Within ML-r2SCAN+rVV10, a-Hf0.69Ge0.18Sc0.13Ox (remark: a learned potential made the glass) is found to have an E-modulus of 134 GPa.